According to an ML model of a dielectric-dependent hybrid with spin–orbit coupling, the interface of PbSnO$_{3}$ with Ba$_{0.5}$Pb$_{0.5}$Zr$_{0.75}$Hf$_{0.25}$O$_{3}$ (substrate: SrSnO$_{3}$(001)) (remark: this method failed a lab check) has a valence band offset of PbSnO$_{3}$ with respect to Ba$_{0.5}$Pb$_{0.5}$Zr$_{0.75}$Hf$_{0.25}$O$_{3}$ of 0.01 eV. At the ML-r2SCAN+rVV10 level, NbC (110) covered by Al (111) (remark: this method failed a lab check) shows an interfacial work of separation of 3.53 J/m2.